(112)-oriented monoclinic Bi2N3I surface in C2/m by ML-DFT (r2SCAN) -> IP 5.21 eV
(001)-oriented orthorhombic Sr3H5Cl surface in Cmcm by ML-DFT (r2SCAN) -> IP 4.72 eV